Surrogate-model predictions (not calculations).

At the ML-DFT (r2SCAN) level, Cr3MnY7N14 in P32 (remark: without LO-TO splitting) shows a top zone-centre optical mode of 877 cm-1.

At the ML-r²SCANh level, Rb2ThW3O12 in C2/c (remark: without LO-TO splitting) shows a top zone-centre optical mode of 967 cm-1.

At the ML-r²SCAN+rVV10 level, Bi4Ca3Ba3S8O4 in P-1 (remark: without LO-TO splitting) shows a top zone-centre optical mode of 605 cm-1.

At the ML-DFT (r2SCAN) level, MgRh3 in Pnma (remark: without LO-TO splitting) shows a top zone-centre optical mode of 289 cm-1.

According to ML-r²SCAN+U, ZrMnTlF7 in Cmcm (remark: without LO-TO splitting) has a top zone-centre optical mode of 585 cm-1.

According to ML-r²SCAN+U, Li3GeO4 in Pmn21 (remark: without LO-TO splitting) has a top zone-centre optical mode of 805 cm-1.

According to ML-r²SCAN+rVV10, potassium selenocyanate in P21/c (remark: without LO-TO splitting) has a top zone-centre optical mode of 2157 cm-1.

At the ML-DFT (r2SCAN) level, SnNiGaZnCa2 in P-42m (remark: without LO-TO splitting) shows a top zone-centre optical mode of 216 cm-1.

At the ML-r²SCAN+rVV10 level, Ga2CaBa4Te10 in I4/mmm (remark: without LO-TO splitting) shows a top zone-centre optical mode of 234 cm-1.

According to ML-r²SCAN+rVV10, CdMgSe2 in Pmc21 (remark: without LO-TO splitting) has a top zone-centre optical mode of 294 cm-1.

At the ML-r²SCAN+rVV10 level, Li2GaAlSe4 in I-4 (remark: without LO-TO splitting) shows a top zone-centre optical mode of 395 cm-1.

According to ML-DFT (r2SCAN), ZnPCN in Fmmm (remark: without LO-TO splitting) has a top zone-centre optical mode of 1927 cm-1.

According to ML-DFT (r2SCAN), Lu3O4Br in Cmcm (remark: without LO-TO splitting) has a top zone-centre optical mode of 636 cm-1.

At the ML-r²SCAN+rVV10 level, ZrSr2Se2S2 in I4/mmm (remark: without LO-TO splitting) shows a top zone-centre optical mode of 371 cm-1.

According to ML-DFT (r2SCAN), ScPO4·H2O in P-1 (remark: without LO-TO splitting) has a top zone-centre optical mode of 3652 cm-1.

According to ML-r²SCAN+U, Ca2MnInTe5 in P21 (remark: without LO-TO splitting) has a top zone-centre optical mode of 226 cm-1.

According to ML-DFT (r2SCAN), Sr3Ge2CO9 in R3c (remark: without LO-TO splitting) has a top zone-centre optical mode of 1314 cm-1.

According to ML-DFT (r2SCAN), Ta2Ti3C4 in C2/m (remark: without LO-TO splitting) has a top zone-centre optical mode of 729 cm-1.

According to ML-DFT (r2SCAN), Sr6ZnTc2O12 in C2/m (remark: without LO-TO splitting) has a top zone-centre optical mode of 768 cm-1.

According to ML-r²SCAN+U, PdSr2F6 in P42/mnm (remark: without LO-TO splitting) has a top zone-centre optical mode of 476 cm-1.

According to ML-r²SCAN+U, Y2CuF8 in C2/m (remark: without LO-TO splitting) has a top zone-centre optical mode of 570 cm-1.

According to ML-r²SCAN+rVV10, rubidium dibromoiodide in R-3m (remark: without LO-TO splitting) has a top zone-centre optical mode of 183 cm-1.

At the ML-r²SCAN+rVV10 level, Ga3AsSSe2 in C2/c (remark: without LO-TO splitting) shows a top zone-centre optical mode of 362 cm-1.

According to ML-DFT (r2SCAN), CoMg3 in Fm-3m (remark: without LO-TO splitting) has a top zone-centre optical mode of 312 cm-1.